| Formula | Method | Remark | Valence band lineup (first layer measured from the second layer) [eV] |
|---|---|---|---|
| Sr0.5Pb0.5Hf0.75Sn0.25O3/BaTiO3 heterostructure, pseudomorphic on KTaO3(001) | an ML model of a dielectric-dependent hybrid + SOC | this method failed a lab check | 0.4 |
| BiInO3/PbZrO3 heterostructure, pseudomorphic on Ba0.5Pb0.5ZrO3(001) | an ML model of a dielectric-dependent hybrid + SOC | this method failed a lab check | -0.1 |
| β-Al0.25In0.25Ga1.5O3/β-(AlxGa1−x)2O3 (x = 0.625) heterostructure, pseudomorphic on β-Al0.25In0.5Ga1.25O3(010) | an ML model of a dielectric-dependent hybrid + SOC | this method failed a lab check | 0.1 |
| β-Al0.25In0.25Ga1.5O3/β-(AlxGa1−x)2O3 (x = 0.75) heterostructure, pseudomorphic on β-Ga2O3(001) | an ML model of a dielectric-dependent hybrid + SOC | this method failed a lab check | 0.3 |
| K0.5Na0.5Ta0.25Nb0.75O3/BaTiO3 heterostructure, pseudomorphic on BaTiO3(001) | an ML model of a dielectric-dependent hybrid + SOC | this method failed a lab check | -0.2 |
| β-Al0.75In0.5Ga0.75O3/β-Al0.75In0.25GaO3 on β-Al0.25Ga1.75O3(010) | an ML model of a dielectric-dependent hybrid + SOC | this method failed a lab check | 0.0 |
| KTa0.5Sb0.5O3/CaZr0.75Ti0.25O3 on GdScO3(001) | an ML model of a dielectric-dependent hybrid + SOC | this method failed a lab check | -0.3 |
| CaSnO3/LaGaxIn1−xO3 (x = 0.5) heterostructure, pseudomorphic on KNbO3(001) | an ML model of a dielectric-dependent hybrid + SOC | this method failed a lab check | -0.8 |
| SrZrxGe1−xO3 (x = 0.25)/LaxBi1−xScO3 (x = 0.5) heterostructure, pseudomorphic on YLuO3(001) | an ML model of a dielectric-dependent hybrid + SOC | this method failed a lab check | -0.7 |
| AgSbO3/LaAlxSc1−xO3 (x = 0.75) heterostructure, pseudomorphic on KNbO3(001) | an ML model of a dielectric-dependent hybrid + SOC | this method failed a lab check | 0.6 |
| SrZrO3/PbHf0.75Ti0.25O3 on LaScO3(001) | an ML model of a dielectric-dependent hybrid + SOC | this method failed a lab check | -1.4 |
| KxAg1−xNbO3 (x = 0.5)/CaHfO3 heterostructure, pseudomorphic on SrHf0.5Ti0.5O3(001) | an ML model of a dielectric-dependent hybrid + SOC | this method failed a lab check | 0.8 |